Estimates, from a fitted model

# ML-estimated volume per atom V₀ [Å³]; ML-estimated formation enthalpy [eV/atom]; ML-estimated thermal conductivity [W/(cm K)]; ML-estimated highest optical phonon frequency [meV]; ML-estimated modulus of compression [GPa]
Ti2Cs6Se7, 39.4 -1.4 0.0064 42 15.0
Al5Ga2HgCu2, 17.00 -0.16 0.423 42 85
SnCr2Se4, 21.8 -0.61 0.0138 34 57
Eu3ScAs5, 24.9 -1.3 0.0139 31 53
WAlBr5, 31.5 -1.0 0.0098 51 11.0
PtCo2Ga3, 12.94 -0.45 0.161 32 182
HoNaH2Se2O9, 12.71 -1.7 0.0161 200 52
LaNi2Bi2, 21.8 -0.49 0.114 24 79
Rb2TiO3, 18.71 -2.7 0.0151 99 47.4
TiFeBi0.93Sm0.07PbO6, 12.90 -2.0 0.0167 88 96
H7In6SIN2, 18.17 -0.20 0.0170 230 25.4
YNaSeBr2O3, 21.4 -2.1 0.0134 97 26.9
Ba3S2F2 (I213), 26.0 -3.2 0.0185 34 49.4
In2K4Ge8O21, 14.55 -2.0 0.0239 120 70
In6Te6.86Se0.14, 31.6 -0.40 0.0066 18 29.5
HgTbCsTe3, 36.7 -1.1 0.0051 21 21.3
Zn4MgSSe4 (Imm2), 22.7 -1.0 0.0345 43 63
CdSmF, 20.3 -2.0 0.120 29 67
KFeSbO4F, 14.44 -2.0 0.0326 100 72
SrYb2CuO5, 12.59 -2.9 0.0309 81 117
CoYbGe, 17.18 -0.61 0.073 32 96
Pt2SnPr2, 23.3 -1.1 0.138 20 96
BiMgF6, 14.43 -2.8 0.0213 69 14.9
H5PbNa2SBrN6, 13.88 -0.19 0.0102 380 20.0